{"compound": "B4C (boron carbide)", "space_group": "R-3m, No. 166", "system": "substitutional Si on the C site (SiC)", "method": "ML-r²SCAN with HSE06 band edges", "remark": "further charges may be stable", "(+1/0) CTL above the VBM [eV]": 0.77}
{"compound": "GeSi3O8", "space_group": "P3221", "system": "Sb on Ge's site", "method": "ML-HSE06", "remark": "further charges may be stable", "(+1/0) CTL above the VBM [eV]": 3.73}
{"compound": "ZrS3 (zirconium trisulfide)", "space_group": "P2_1/m, No. 11", "system": "substitutional P on the S site (PS)", "method": "ML-r²SCAN+rVV10 with HSE06 band edges", "remark": "further charges may be stable", "(+1/0) CTL above the VBM [eV]": 1.07}
{"compound": "Si", "space_group": "Fd-3m", "system": "interstitial H", "method": "ML-r2SCAN", "remark": "further charges may be stable", "(+1/0) CTL above the VBM [eV]": 0.72}